Estimates from a network trained on simulations for possibly hypothetical materials (not simulated directly):

ML-r2SCAN+U predicts that Sr7LuNi7BiO16 in R3 has a log moment slope with log volume of 0.25.
ML-DFT-r2SCAN gives Sr2PrSbO6 in #225 an electron polaron mass of 0.70 m_e.
ML-r2SCAN+U+rVV10 shifted to the HSE06 gap gives Rb5TlO4 in #14 a Abbe number of 11.1.
ML-DFT-r2SCAN gives Ca3Hf2Sn3Pt10Rh2 in #1 a cohesive energy of 5.72 eV/atom.
ML-r2SCAN+rVV10 shifted to the HSE06 gap gives Na4SnGeSe6 in #1 a direct absorption at 589 nm of 0.0 per μm.
ML-DFT-r2SCAN gives Ta2W2Pt in #129 a bulk over shear modulus of 2.60.
ML-DFT-r2SCAN gives ScCrTi5 in #123 a cohesive energy of 4.33 eV/atom.
ML-DFT-r2SCAN gives KCdAsO4 in #33 a largest clamped film e31f of 0.54 C/m².
ML-DFT-r2SCAN gives Li2MnGe in #216 a density of 4.05 g/cm³.
ML-DFT-r2SCAN predicts that RaSr(SeO4)2 in #148 has a Poisson ratio of 0.297.
ML-DFT-r2SCAN predicts that YPtCuAl2 in #107 has a permittivity at 633 nm (ε2) of 11.9.
ML-DFT-r2SCAN gives Ca2Y2Ag9PdPt6 in #46 an elastic constant (C66) of 41.0 GPa.